Machine-learning estimates, not calculations

According to estimated r2SCAN+rVV10, Sr-terminated SrMoO<sub>3</sub>(001) (cubic perovskite type) covered by K(110) (remark: this method has passed no lab check, and failed one on pairs that react) has a separation work of 0.4 J/m2.
According to estimated r2SCAN+rVV10, a cubic AlP(100)/hexagonal TlInS<sub>2</sub>(0001) stack has an ideal work of separation (W<sub>sep</sub>) of 0.3 J/m2.
According to estimated r2SCAN+rVV10, R-3m PtCoO2(11-20) on P6/mmm YB2(11-20) has an ideal work of separation (W<sub>sep</sub>) of 3 J/m2.
At the estimated r2SCAN+rVV10 level, a cubic Ca(111)/α-Ti<sub>2</sub>Se(010) stack shows an ideal work of separation (W<sub>sep</sub>) of 1.7 J/m2.
At the estimated r2SCAN+rVV10 level, a tetragonal NbP(101)/cubic NbC(100) stack shows an ideal work of separation (W<sub>sep</sub>) of 2.2 J/m2.
According to estimated r2SCAN+rVV10, a tetragonal MoSi<sub>2</sub>(101)/cubic Fe(110) stack has an ideal work of separation (W<sub>sep</sub>) of 4.2 J/m2.
At the estimated r2SCAN+rVV10 level, V-terminated V<sub>3</sub>Si(111) (A15 type) covered by Au(001) (remark: this method has passed no lab check, and failed one on pairs that react) shows a separation work of 3.6 J/m2.
According to estimated r2SCAN+rVV10, a rhombohedral PdCoO<sub>2</sub>(0001)/rhombohedral B(10-11) stack (remark: this method failed a lab check: work of separation) has an ideal work of separation (W<sub>sep</sub>) of 5.1 J/m2.
At the estimated r2SCAN+rVV10 level, a hexagonal LaCu<sub>2</sub>(0001)/hexagonal CdSe(0001)A stack (remark: this method failed a lab check: work of separation) shows an ideal work of separation (W<sub>sep</sub>) of 1.6 J/m2.
At the estimated r2SCAN+rVV10 level, a rhombohedral KLaTe<sub>2</sub>(0001)/cubic CdTe(111)A stack shows an ideal work of separation (W<sub>sep</sub>) of 0.4 J/m2.
At the estimated r2SCAN+rVV10 level, a D0a Cu<sub>3</sub>Al(001)/fcc Cu(100) stack shows an ideal work of separation (W<sub>sep</sub>) of 3.3 J/m2.
At the estimated r2SCAN+rVV10 level, a cubic LiZn(100)/cubic Ca(100) stack shows an ideal work of separation (W<sub>sep</sub>) of 1.2 J/m2.